Machine-learning estimates, not calculations

At the estimated HSE06 hybrid DFT level, B on Hf's site next to interstitial O in monoclinic HfO2 (P21/c) (remark: shallow levels aren't counted) shows a trap level E_t − E_v (0/1+) of 1.32 eV.
According to surrogate r2SCAN meta-GGA, bromine hopping between interstitial positions in zircon-type ZrSiO₄ (q=-1) has a migration barrier of 0.2 eV.
At the surrogate HSE06 hybrid DFT level, the carbon-oxygen pair (Cᵢ–Oᵢ) in cubic C (Fd3̄m) shows a binding energy for neutral defects (positive = bound) of 3.45 eV.
According to estimated HSE06 hybrid DFT, the arsenic-cadmium pair (As(P)–Cd(In)) in zincblende InP (F4̄3m) has a binding energy for E_F at the CBM (positive = bound) of 0.01 eV.